Surrogate-model predictions for possibly hypothetical materials.

[ML-r²SCAN] K5ReO6 [C2/m], (021) surface: ionisation energy = 3.14 eV
[ML-r2SCAN+rVV10] Zn2Ge2TeSe [P2_1, #4], (001) facet: ionisation energy = 5.00 eV